Learned estimates of DFT results for possibly hypothetical materials (not first-principles results)

monoclinic Cs2TlDyF6 [C2] by ML-r2SCAN → hole effective mass mh* 2.47 m_e
Au(111) on Ta-ended Ta2AlC(0001) (211 MAX structure) by ML-r²SCAN+rVV10 (remark: this method failed a lab check) → ideal work of separation (W_sep) 4.26 J/m2
Sn in W at 700 K by ML-r2SCAN → grain boundary segregation free energy -1.54 eV
GaAs0.5625Sb0.4375/In0.6875Al0.3125P on InP(110) by ML-HSE06+SOC (remark: this method failed a lab check) → electron barrier from the first layer into the second layer 0.18 eV
Pnnm RuSb2(110) on F-43m InP(111)B by ML-r²SCAN+rVV10 with HSE06 band edges → hole barrier from the film into the substrate 0.19 eV
trigonal Ti7V2TlSnP8 [P3m1] by ML-r2SCAN → E_form -1.02 eV/atom
Na(110) on LiCl(001) (rock salt structure) by ML-r²SCAN+rVV10 with HSE06 band edges → electron barrier height 2.30 eV
monoclinic ScInAg2GeSe4S [P21] by ML-r2SCAN → CBM effective mass 0.67 m_e
hexagonal Al35Mo7Rh14W [P63/mmc] by ML-r2SCAN → predicted bandgap 0.00 eV
tetragonal ZnRe4CuSi2 [P4/mmm] by ML-r2SCAN → modulus of elasticity in shear 112 GPa
amorphous Zr46La36Hf18 oxide by ML-r²SCAN+rVV10 (remark: a learned potential made the glass) → mass per unit volume 6.45 g/cm3
tetragonal La2Pt4Sn3P [P-4m2] by ML-r2SCAN → E_form -0.96 eV/atom